Surrogate-model predictions

crystal	functional	remark	work of separation [J/m²]
Fm-3m PtIn2(111) on P4/nmm SnO(001)	ML-r2SCAN+rVV10	this method failed a lab check: work of separation	0.5